Neither calculated nor measured, every value below is a machine-learned model's estimate of what the named method would find. Some random noise has been added.

Here the segregation energy (final minus initial energy as the dopant leaves the semiconductor interior for the best interface site) for a single Ti interstitial located at the Si(110)/Ni2Ge (Co2Si type) boundary (remark: an idealized interface) is given by ML-predicted r2SCAN as -2.2 eV.
For a system consisting of the Al-on-Ge substitution at the interface between NiSi and Ge(110) (remark: an idealized interface), the ML-predicted r2SCAN segregation energy per dopant atom is -0.7 eV.
If ML-predicted r2SCAN is used for the Au/Ge(110) interface with substitutional As on the Ge site (remark: an idealized interface), the resulting segregation energy (energy change on moving the dopant from inside the semiconductor to its most stable interface site) is -1.1 eV.
As for Te occupying one Si site at the buried interface of Pt2Si-covered Si(111) (remark: an idealized interface), the segregation energy (energy change on moving the dopant from inside the semiconductor to its most stable interface site) with ML-predicted r2SCAN comes out at -1.8 eV.
At the ML-predicted r2SCAN level, the bulk-to-interface segregation energy for the B interstitial at the SiGe(001) face beneath a layer of Rh (remark: an idealized interface) is -3.73 eV.
For the Co interstitial at the boundary between Si(110) and a film of HfRh3 (remark: an idealized interface), the dopant segregation energy at the ML-predicted r2SCAN level of theory is -2.5 eV.
